Task: estimate the ML-r2SCAN+rVV10 with HSE06 band edges result for Pm-3m NiAl(111) on P-31m CaSb2O6(10-11) (remark: this method failed a lab check).
Answer: electron barrier 0.44 eV